Properties predicted by machine learning for known or invented materials

Calculations on glassy Co–Ta–P (65 at.% Co, 19 at.% Ta and 16 at.% P) with ML-DFT (r2SCAN) (remark: a learned potential made the glass) yield a formation energy of -0.18 eV/atom.

With ML-r²SCAN+rVV10, we obtain for TlRbK$_{3}$Cs$_{3}$Cl$_{4}$O$_{2}$ (P2$_{1}$2$_{1}$2) a mean electron effective mass of 0.89 electron masses.

With ML-r²SCAN+rVV10 with HSE06 band edges, we obtain for P4/mmm BaNb7O9(001) on Fm-3m Li2O(111) (remark: this method failed a lab check) an electron barrier of 3.63 eV.

Calculations on Al$_{0.125}$Ga$_{0.875}$As$_{0.4375}$Sb$_{0.5625}$/In$_{0.5}$Al$_{0.5}$As (substrate: InP(001)) with ML-HSE06 + SOC (remark: this method failed a lab check) yield an electron barrier from the first layer into the second of -0.11 eV.